Estimates for ideal, clean interfaces

surrogate r²SCAN+rVV10 predicts that P6/mmm NdGa$_2$ (10$\bar{1}$1) grown on Pmc2$_1$ AlInN$_2$ (100) [wurtzite (11-20)] (remark: this method failed a lab check: work of separation) has an ideal work of separation of 2.23 J/m^2. surrogate r²SCAN+rVV10 gives Fm$\bar{3}$m Pd (111) grown on C2/c BiO$_2$ (11$\bar{1}$) (remark: this method failed a lab check: work of separation) an ideal work of separation of 1.52 J/m^2.